Surrogate-model predictions

We ran ML-estimated HSE06 on a complex of a Na_Hf substitution and Ta at a Hf site in polar orthorhombic HfO2 and found that its binding energy (positive if they attract) (Na_Hf(-3) + Ta_Hf(-1) → Na_Hf–Ta_Hf(-4)) is -0.3 eV.
We ran ML-HSE06 on the F_i-Ni_i complex in Ge-I and found that its binding energy (positive if they attract) (between neutral defects) is 0.27 eV.
When Y at a site normally held by Ga in the first coordination shell of the Si_N substitutional defect in wurtzite GaN (P63mc) is calculated with ML-HSE06, the equilibrium binding energy at the valence band's top is 1.07 eV.
When Cl at an interstitial site immediately neighbouring In on the Zr sublattice in monoclinic ZrO2 is calculated with ML-predicted HSE06, the energy gain upon In_Zr(-1) + Cl_i(0) → In_Zr–Cl_i(-1) is 0.38 eV.
When the nearest-neighbour configuration of the O_i defect and interstitial Be in quartz (SiO2) (P3221) is calculated with ML-predicted HSE06, the energy lowering upon pairing, Be_i(+2) + O_i(-1) → Be_i–O_i(+1) is 3.61 eV.
We ran ML-estimated HSE06 on Ag substituting for Si and Pt at a site normally held by Si on neighbouring sites in silicon and found that its Fermi-level-dependent binding energy at the valence band's top is 1.25 eV.
We ran surrogate HSE06 on a complex of In on the Ge site and Si substituting for Ge in quartz-type GeO2 and found that its binding energy associated with In_Ge(-1) + Si_Ge(0) → In_Ge–Si_Ge(-1) is 0.13 eV.
We ran ML-estimated HSE06 on a Sc atom occupying an Al site beside La at an Al site in alpha-Al2O3 (R-3c) and found that its neutral complex dissociation energy is 0.22 eV.
We ran estimated HSE06 on the Mg_Ga-Mg_Ga complex in ZB GaAs and found that its charge-conserving binding energy for Mg_Ga(-1) + Mg_Ga(-1) + h⁺ → Mg_Ga–Mg_Ga(-1) is -0.05 eV.
We ran ML-predicted HSE06 on the Mg-on-Sn substitution and one Be atom in place of a host Sn atom side by side in rutile SnO2 (P42/mnm) and found that its binding energy with pair and constituents neutral is 1.62 eV.
We ran surrogate HSE06 on a Zn_W substitution paired with an extra, interstitial F atom in bulk 2H-WSe2 and found that its energy released by the reaction Zn_W(-1) + F_i(-1) → Zn_W–F_i(-2) is -0.09 eV.
We ran ML-estimated HSE06 on the Pt_Si-Ti_Si pair in 4H-SiC and found that its complex binding energy, Pt_Si(-1) + Ti_Si(0) → Pt_Si–Ti_Si(-1) is 0.2 eV.